Estimates for ideal, clean interfaces

## CuAl(112̄) (C2/m)/ZrS₃(001) (P2₁/m)
estimated r2SCAN+rVV10 results
remark: this method failed a lab check: work of separation
interfacial work of separation: 1.02 J/m2

## KAuO₂(001) (Pmmm)/GeSe(100) (Pnma)
estimated r2SCAN+rVV10 results
interfacial work of separation: 0.26 J/m2

## Ni₃Si(100) (Pm3̄m)/Al(100) (Fm3̄m)
estimated r2SCAN+rVV10 results
interfacial work of separation: 4.94 J/m2

## ZrSi(111) (Cmcm)/MgF₂(100) (P4₂/mnm)
estimated r2SCAN+rVV10 results
remark: this method failed a lab check: work of separation
interfacial work of separation: 0.58 J/m2

## ScGe(001) (Cmcm)/In(101) (I4/mmm)
estimated r2SCAN+rVV10 results
interfacial work of separation: 1.3 J/m2

## MoO₂(101) (P4₂/mnm)/AgScO₂(0001) (R3̄m)
estimated r2SCAN+rVV10 results
remark: this method failed a lab check: work of separation
interfacial work of separation: 1.21 J/m2

## NiB(010) (Cmcm)/HgCdTe₂(001) (P4̄m2) [zincblende (100)]
estimated r2SCAN+rVV10 results
remark: this method failed a lab check: work of separation
interfacial work of separation: 0.78 J/m2

## ZnGeP₂(110) (I4̄2d)/PdS(101) (P4₂/m)
estimated r2SCAN+rVV10 results
interfacial work of separation: 1.27 J/m2

## ZrSi₂(021) (Cmcm)/Os(0001) (P6₃/mmc)
estimated r2SCAN+rVV10 results
interfacial work of separation: 4.47 J/m2

## CuAu(101) deposited on NbC(110)
estimated r2SCAN+rVV10 results
remark: this method has passed no lab check, and failed one on pairs that react
interfacial work of separation: 3.29 J/m2

## Bi₂Te₃(0001) (R3̄m)/RuTe₂(111) (Pa3̄)
estimated r2SCAN+rVV10 results
interfacial work of separation: 0.43 J/m2

## CuAu(101) on B-ended MoB2(0001) (rhombohedral MoB2 structure)
estimated r2SCAN+rVV10 results
remark: this method has passed no lab check, and failed one on pairs that react
interfacial work of separation: 2.59 J/m2